Property summary for P₀.₈₁Mo₀.₁₉O₂: ML-estimated heat of formation, -2.13 eV atom⁻¹.
Property summary for AgCuS₂: ML-estimated heat of formation, -0.15 eV atom⁻¹.
Property summary for Na₂Tm₂BeGe₂O₉: ML-estimated heat of formation, -2.79 eV atom⁻¹.
Property summary for Ge8Sn41: ML-estimated heat of formation, 0.15 eV atom⁻¹.
Property summary for Ti₀.₉₅S₀.₀₅Ga₅.₈₇ (space group Pm3̄m, no. 221): ML-estimated heat of formation, -0.28 eV atom⁻¹.
Property summary for Sm₅S₈: ML-estimated heat of formation, -2.33 eV atom⁻¹.
Property summary for Cd₅In₃: ML-estimated heat of formation, 0.03 eV atom⁻¹.
Property summary for Ni₂CuIn: ML-estimated heat of formation, -0.10 eV atom⁻¹.
Property summary for RbPH₂: ML-estimated heat of formation, -0.28 eV atom⁻¹.
Property summary for V0.97Sb1.94As0.06: ML-estimated heat of formation, -0.07 eV atom⁻¹.
Property summary for Rb3WO3N: ML-estimated heat of formation, -1.81 eV atom⁻¹.
Property summary for Gd₂GaH₉: ML-estimated heat of formation, -0.33 eV atom⁻¹.
Property summary for ScC₆N₉: ML-estimated heat of formation, 0.05 eV atom⁻¹.
Property summary for BiS₀.₁₂Se₀.₈₈I: ML-estimated heat of formation, -0.39 eV atom⁻¹.
Property summary for KNaO (space group P4/nmm, no. 129): ML-estimated heat of formation, -1.36 eV atom⁻¹.
Property summary for Hf₀.₇₅Ti₀.₂₅N₀.₉₆: ML-estimated heat of formation, -1.89 eV atom⁻¹.